{"formula": "Zn(0001)/WSSe monolayer (S side down) contact", "xc": "ML-r2SCAN+rVV10 with HSE06 band edges", "remark": "this method failed a lab check", "n-type Schottky barrier [eV]": 0.37}
{"formula": "Re(0001)/GeS monolayer contact", "xc": "ML-r2SCAN+rVV10 with HSE06 band edges", "remark": "this method failed a lab check", "n-type Schottky barrier [eV]": 0.96}
{"formula": "Pd(100)/Sb2Te3 monolayer contact", "xc": "ML-r2SCAN+rVV10 with HSE06 band edges", "remark": "this method failed a lab check", "n-type Schottky barrier [eV]": 0.03}
{"formula": "Bi(01-12)/GeS monolayer contact", "xc": "ML-r2SCAN+rVV10 with HSE06 band edges", "remark": "this method failed a lab check", "n-type Schottky barrier [eV]": 1.10}